K1.8Rb0.2CaP2O7 features an ML-estimated forbidden gap of 7.19 eV.
Bi2Ge3O16PdTi3 features an ML-estimated elastic constant C13 of 75 GPa.